Surrogate-model predictions

Within ML-r2SCAN, interstitial Cl carrying total charge +1 in hexagonal La2O3 is found to have a rate-limiting migration barrier of 1.2 eV.
The Br_N-V_N pair in WC-type TaN was studied in ML-predicted r2SCAN, where its hopping barrier for long-range diffusion equals 4.63 eV.
Within ML-predicted HSE06, the Ta_Ca substitutional defect adjacent to the Al-on-Ca substitution in fluorite CaF2 is found to have a complex binding energy for total charge -2 of 1.11 eV.
A Sc atom occupying a Si site beside N on the O site in α-quartz SiO2 was studied in surrogate HSE06 (remark: shallow levels aren't counted), where its location of ε(-1/-2) above the valence band edge equals 5.22 eV.